Task: estimate the ML-r²SCAN+rVV10 result for a film of hexagonal Ta₃AlC₂(0001) on rhombohedral KSmS₂(0001) (remark: this method failed a lab check).
Answer: ideal work of separation (W_sep) 0.31 J m-2

Q: What does ML-r²SCAN+rVV10 give for a-Ti₂₁Si₁₄O₅₅.₃N₉.₈ (remark: a learned potential made the glass)?
A: The energy of formation is -2.85 eV atom⁻¹.

Q: What does ML-r²SCAN+rVV10 with HSE06 band edges give for a TiS₂ contact to PtTe₂ monolayer (remark: this method failed a lab check)?
A: The electron injection barrier is 1.03 eV.

Task: estimate the ML-r²SCAN+D4 result for Nb₂O₃(CO₃)₂ in C2/m.
Answer: ε(0) 15.4